# Neural-network predictions for real and hypothetical materials (not calculations)

ML-r2SCAN+rVV10 predicts that a neutral oxygen vacancy in Sr4GeO2 (space group Pnma, orthorhombic) (O-rich) has a formation energy of 6.83 eV. ML-r²SCAN predicts that the (01-12) surface of Bi2MnGeS6 (space group R3) has an ionization potential of 5.35 eV. ML-r2SCAN+rVV10 gives the (11-20) surface of Y6PtBi2 (space group P-62m) a surface energy of 1.06 J/m². ML-r2SCAN+rVV10 predicts that the (11-22) Rh3Y2Sb surface (space group P6_3/mmc, hexagonal) has a surface energy of 1.70 J/m². ML-r2SCAN+rVV10 predicts that a Pd(100) contact to 1L-GeSe has a unrelaxed work of separation of 2.93 J/m². ML-r2SCAN with hybrid band edges gives amorphous Zn0.6Sc0.4O1.2/GaSb (remark: a learned potential made the glass; this method failed a lab check) an electron barrier of 0.92 eV. ML-r²SCAN gives the (01-18) surface of Ce3Mg (space group R-3m) a work function of 3.17 eV. ML-r2SCAN+rVV10 with HSE06 band edges gives Ga(010) bonded to tetragonal zirconia-type HfO2(001) an electron barrier of 1.64 eV. ML-r²SCAN gives TiNaOF3 (space group P2_1/c, monoclinic) a mean electron effective mass of 9.4 electron masses. ML-r²SCAN gives amorphous Si-Al-Ta-O-N (cation ratio Si:Al:Ta = 51:27:22, N/(N+O) = 0.33) (remark: a learned potential made the glass) a formation energy of -2.26 eV/atom. ML-r2SCAN+rVV10 gives the (12-30) surface of CsNb3Te3 (space group P63/m) a work function of 3.41 eV. ML-RPBE gives the (100) FeMoNb2 surface (space group P4/nmm, tetragonal) an adsorption energy of OH by RPBE of -1.56 eV.